Surrogate-model predictions

anatase TiO2, Li at an interstitial site with substitutional P on the O site as its nearest neighbour by surrogate HSE06 -> energy gain upon P_O(+7) + Li_i(+1) → P_O–Li_i(+8) -0.37 eV
HfZrO4 (space group Pc), Y_Zr-Cu_i pair, an ordered alloy by ML-estimated HSE06 (remark: shallow levels aren't counted) -> transition level above valence band (+1/0) 2.51 eV
monoclinic HfO2, nearest-neighbour pair of substitutional Ca on the Hf site and Mo substituting for Hf by surrogate HSE06 -> pair binding energy for a Fermi level at the conduction band's bottom -0.6 eV
CaF2 (space group Fm-3m), P on F's site next to interstitial vanadium (V, which isn't a vacancy) by surrogate DFT-HSE06 (remark: shallow levels aren't counted) -> E(4+/2+) - E_VBM 2.79 eV
corundum (Al2O3), complex of the Cr_i defect and substitutional N on the O site at nearest-neighbour separation by ML-estimated HSE06 -> stabilization energy of the pair in N_O(-1) + Cr_i(0) → N_O–Cr_i(-1) 0.37 eV
GeO2 (space group P42/mnm), S_O with a neighbouring V_O, q = +2, rutile by estimated r2SCAN -> migration energy 2.53 eV
β-Ga2O3, Ga occupying one O site immediately neighbouring Ga at an interstitial site by estimated HSE06 -> binding energy (positive if they attract) (Fermi level at mid-gap) -0.44 eV
alpha-quartz SiO2, Cu at a site normally held by Si as a nearest neighbour of the As_Si substitutional defect by estimated HSE06 -> binding energy (positive if they attract) (between neutral defects) 4.35 eV
4H-SiC, As substituting for Si paired with substitutional Mg on the Si sublattice by ML-HSE06 -> binding energy of the neutral pair 3 eV
zinc-blende SiGe (space group F-43m), aluminum atom occupying a silicon site paired with boron on the silicon site, an ordered alloy by ML-HSE06 -> binding energy of the -2 complex -0.28 eV
zinc-blende GaAs, complex of Be substituting for Ga and a F interstitial by ML-HSE06 (remark: shallow levels aren't counted) -> 0/-2 thermodynamic level (from VBM) 0.72 eV
orthorhombic Si2N2O, Ga on N's site next to Zr on Si's site by surrogate HSE06 -> binding energy for Ga_N(+3) + Zr_Si(0) + h⁺ → Ga_N–Zr_Si(+4) 1.86 eV
Y2O3, +3 state of Au_int, bixbyite by ML-estimated r2SCAN -> diffusion barrier 1.49 eV
zinc-blende AlAs, Mo occupying one Al site with a single Si atom replacing Al as its nearest neighbour by ML-estimated HSE06 -> binding energy (attraction positive) for Mo_Al(0) + Si_Al(+1) → Mo_Al–Si_Al(+1) 0.09 eV
zinc-blende InP, nearest-neighbour configuration of interstitial C and an extra Cl atom between lattice sites by ML-HSE06 (remark: shallow levels aren't counted) -> ε(+1/0) − E_V 0.94 eV
cubic CdTe, Mg_Cd-Zn_Cd complex by ML-HSE06 -> binding energy with pair and constituents neutral 0.05 eV